Estimated by a model fitted to DFT

PdCoO2 (01-15) deposited on YbSi2 (11-20)
functional: ML-estimated r2SCAN+rVV10
ideal work of separation: 3.12 J/m²

P63/mcm Hf5Si3(0001) on Fm-3m YSe(100)
functional: ML-estimated r2SCAN+rVV10
ideal work of separation: 1.88 J/m²

Yb (110) deposited on ScPtSb (110)
functional: ML-estimated r2SCAN+rVV10
remark: this method failed a lab check: work of separation
ideal work of separation: 2.06 J/m²

La2BiO2 (101) deposited on MgTe (11-20)
functional: ML-estimated r2SCAN+rVV10
remark: this method failed a lab check: work of separation
ideal work of separation: 0.67 J/m²

Pm-3m CoAl(110) on Cmc21 Ca3Ti2O7(100)
functional: ML-estimated r2SCAN+rVV10
remark: this method failed a lab check: work of separation
ideal work of separation: 0.96 J/m²

SiS2 (110) deposited on SrBi2Ta2O9 (100)
functional: ML-estimated r2SCAN+rVV10
ideal work of separation: 0.24 J/m²

PaAs (100) deposited on IrGe (001)
functional: ML-estimated r2SCAN+rVV10
ideal work of separation: 2.24 J/m²

Mo3Ge (100) deposited on Li (100)
functional: ML-estimated r2SCAN+rVV10
ideal work of separation: 2.22 J/m²